Machine-learning estimates, not calculations

- rock salt-type TaC(110)/Pt3Sn(111) interface: ML-r²SCAN+rVV10 (remark: this method has passed no lab check, and failed one on pairs that react) work of separation 4.1 J/m²
- HfTe2(0001) [P-3m1] on a CsICl2(10-11) [R-3m] substrate: ML-r²SCAN+rVV10 (remark: this method failed a lab check: work of separation) work of separation 0.19 J/m²
- HfMo2(110) [Fd-3m] on a Mg(10-10) [P6_3/mmc] substrate: ML-r²SCAN+rVV10 work of separation 2.73 J/m²
- C2/m TiO(001) on Fm-3m Ir(100): ML-r²SCAN+rVV10 work of separation 4.71 J/m²
- TiN(100) [Fm-3m] on a Gd2O3(110) [Ia-3] substrate: ML-r²SCAN+rVV10 (remark: this method failed a lab check: work of separation) work of separation 1.53 J/m²
- ZrRh3(110) [Pm-3m] on a ScPt3(111) [Pm-3m] substrate: ML-r²SCAN+rVV10 work of separation 3.77 J/m²
- ZrN(100) [Fm-3m] on a PdS(001) [P4_2/m] substrate: ML-r²SCAN+rVV10 (remark: this method failed a lab check: work of separation) work of separation 2.45 J/m²
- spinel-type MgAl2O4(001)/Ni(111) interface: ML-r²SCAN+rVV10 (remark: this method failed a lab check: a work of adhesion's change between two substrates) work of separation 1.12 J/m²
- YCo5(0001) [P6/mmm] on a GaSb(111)B [F-43m] substrate: ML-r²SCAN+rVV10 (remark: this method failed a lab check: work of separation) work of separation 2.69 J/m²
- Sr2Ru3O10(100) [C2/m] on an Ag3PSe4(110) [Pmn2_1] substrate: ML-r²SCAN+rVV10 (remark: this method failed a lab check: work of separation) work of separation 0.44 J/m²
- FePt(001) [P4/mmm] on an Ag2F(10-10) [P-3m1] substrate: ML-r²SCAN+rVV10 work of separation 2.27 J/m²
- CuSe2(010) [Pnnm] on a Ca2Nb2O7(110) [Fd-3m] substrate: ML-r²SCAN+rVV10 (remark: this method failed a lab check: work of separation) work of separation 0.41 J/m²
- Ga2O3(11−20) (corundum type)/Ni(001) interface: ML-r²SCAN+rVV10 (remark: this method failed a lab check: a work of adhesion's change between two substrates) work of separation 2.05 J/m²
- CuAl(10-1) [C2/m] on a BaNbO3(100) [Pm-3m] substrate: ML-r²SCAN+rVV10 work of separation 1.66 J/m²
- Ni2Si(100) [Pnma] on a Ca2Al2O5(110) [Ima2] substrate: ML-r²SCAN+rVV10 (remark: this method failed a lab check: work of separation) work of separation 1.38 J/m²
- Ti3Ge(110) [I-4] on a Ga2O3(01-12) [R-3c] substrate: ML-r²SCAN+rVV10 (remark: this method failed a lab check: work of separation) work of separation 3.11 J/m²